In place of calculations or measurements, all entries below give a machine-learned model's estimate of what the named method would yield. Some random noise has been added.

The best-site segregation energy (interface minus semiconductor interior) obtained with estimated r2SCAN for the ZrSi/Si(110) interface with N on the Si sublattice (remark: an idealized interface) is -2.3 eV.
If you need the dopant segregation energy for the Au_i defect at the amorphous La0.6Sc0.4O1.5/SiGe(001) interface (remark: an idealized interface; a learned potential made the glass), estimated r2SCAN gives -0.7 eV.
With the estimated HSE06 functional, the pair stabilization energy (energy saved by combining two neutral defects into a neutral complex) for Cu2O (Pn-3m) with the S-on-O substitution sitting right next to S at a site normally held by O works out to -0.4 eV.
Based on estimated HSE06, the neutral binding energy (referenced to the two isolated neutral defects, positive if pairing is favoured) for the 1NN complex of a single La atom replacing Si with substitutional Y on the Ge site in SiGe, ordered as zinc blende (the real alloy is random) is estimated at 2.2 eV.
According to estimated r2SCAN, the interfacial segregation energy (energy at the preferred interface site, taking the semiconductor interior as zero) for Mg on the Si sublattice at an interface site in the ZrOs (relaxed from COD 1523503)/Si(001) stack (remark: an idealized interface) equals -2.6 eV.
Note on SrTiO3 (I4/mcm) with interstitial Ti sitting right next to Bi at a site normally held by O: pair dissociation energy (energy needed to split the neutral pair into isolated neutral defects) with estimated HSE06 is 3.3 eV.
Estimated HSE06 | S at a site normally held by Ge and Na at a site normally held by Si on neighbouring sites in SiGe (F-43m) (remark: all defects neutral) | defect-defect binding energy | 3.09 eV
For the complex binding energy (sum of the two neutral formation energies minus that of the neutral pair) of a single F interstitial with an interstitial Mo atom as its nearest neighbour in SrTiO3, estimated HSE06 yields 3.56 eV.
With exchange and correlation described by estimated r2SCAN, the work of separation (relaxed, with the impurity staying on whichever surface gives the lower energy) for the Nb(110)/BaF2(110) (fluorite structure) boundary decorated with 9.7e14 atoms/cm² of B (remark: not checked against measurements) is 0.49 J/m².
